# Properties predicted by machine learning for known or invented materials (not first-principles results)

ML-r2SCAN+rVV10 run on 1L-PdSe₂ in contact with Ta₂Se finished: work of separation without relaxation = 0.37 J m-2
ML-r2SCAN+rVV10 run on 1L-GaS in contact with TiN(100) finished: work of separation without relaxation = 0.70 J m-2